Estimated by a model fitted to DFT

With ML-r2SCAN+rVV10, we obtain for ThSe2(101) deposited on NaBr(100) an interface separation energy of 0.2 J/m².

With ML-r2SCAN+rVV10, we obtain for P4/mbm Hf3Si2(110) on P-4m2 AlGaAs2(100) [zincblende (110)] (remark: this method failed a lab check: work of separation) an interface separation energy of 2.6 J/m².

With ML-r2SCAN+rVV10, we obtain for WC(10-11) deposited on Ge(110) (remark: this method failed a lab check: work of separation) an interface separation energy of 3.1 J/m².

With ML-r2SCAN+rVV10, we obtain for V2O5(001) deposited on Pr2O2S(0001) an interface separation energy of 1 J/m².